Machine-learning estimates for materials that may not exist

| Formula | Symmetry | System | Functional | Remark | Result |
|---|---|---|---|---|---|
| Pd2Ba3 | No. 65 | - | ML-r²SCAN | - | interband ε2 (3 eV) 9.2 |
| Cs2PuI5At | Cm | - | ML-r2SCAN+U | - | predicted least direct gap 0.60 eV |
| MnInZnF6 | No. 5 | (20-1) facet | ML-r2SCAN+U | - | predicted gap at face 2.18 eV |
| WLa2MnO8 | No. 65 | temperature: 300 K | ML-r2SCAN+U | - | median speed (heat carriers) 2.88 km/s |
| rhombohedral Y2C(0001) on a monoclinic HgCdO2(100) substrate, fit 2 | - | - | ML-r2SCAN+rVV10 with HSE06 band edges | this method failed a lab check | hole barrier 1.93 eV |
| Ni2ScC2 | No. 70 | - | ML-r²SCAN | - | interband ε2 (1 eV) 26.1 |
| Ca10TeSe7O2 | No. 185 | - | ML-r2SCAN+rVV10 | - | isochoric specific heat at 298 K 0.416 J/(g K) |
| MgTe–Mg0.75Hg0.25Se heterointerface, strained to InSb (110) | - | - | ML-HSE06+SOC | - | predicted first layer's gap 2.82 eV |